Machine-learning estimates, not calculations

MoN(10-11) [P63mc]/Ta2B(101) [I4/mcm] interface; ML-predicted r2SCAN+rVV10; ideal work of separation 5.4 J m⁻²
Pm-3m KTaO3(110) on P21/c LaTaO4(100); ML-predicted r2SCAN+rVV10; ideal work of separation 1.3 J m⁻²
P4/mmm NbRu(101) on Pm-3m LuMg(100); ML-predicted r2SCAN+rVV10; ideal work of separation 3.4 J m⁻²
P63/mmc TlInS2(0001) on Fm-3m Li2Te(111); ML-predicted r2SCAN+rVV10; ideal work of separation 0.2 J m⁻²
N-terminated antiperovskite-type Ti3AlN(111) covered by Sc(0001); ML-predicted r2SCAN+rVV10 (remark: this method has passed no lab check, and failed one on pairs that react); ideal work of separation 3.8 J m⁻²
fluorite-type CdF2(111) covered by Re(0001); ML-predicted r2SCAN+rVV10 (remark: this method failed a lab check: a work of adhesion's change between two substrates); ideal work of separation 1.1 J m⁻²
LaGa2(0001) [P6/mmm]/Zr(0001) [P63/mmc] interface; ML-predicted r2SCAN+rVV10; ideal work of separation 3.3 J m⁻²
Cmcm LaRh(010) on P213 RhSi(110); ML-predicted r2SCAN+rVV10; ideal work of separation 2.5 J m⁻²
Ag2BaSnSe4(001) [I222]/SrO(100) [Fm-3m] interface; ML-predicted r2SCAN+rVV10; ideal work of separation 0.4 J m⁻²
Tb(0001) [P63/mmc]/6H SiC(10-10) interface; ML-predicted r2SCAN+rVV10 (remark: this method failed a lab check: work of separation); ideal work of separation 4.6 J m⁻²
P63mc GaN(11-20) on R-3c LaAlO3(11-20); ML-predicted r2SCAN+rVV10; ideal work of separation 1.4 J m⁻²
Hf2S(0001) [P63/mmc]/RuS2(100) [Pa-3] interface; ML-predicted r2SCAN+rVV10 (remark: this method failed a lab check: work of separation); ideal work of separation 3.6 J m⁻²